ML estimates for real and hypothetical materials (not simulated directly):

| Compound | Functional | Conduction band lineup (film measured from the substrate) [eV] |
|---|---|---|
| SiO2 (100) (I-42d) on top of tetragonal TeO2 (100) | ML-r2SCAN+rVV10 with HSE06 band edges | 1.32 |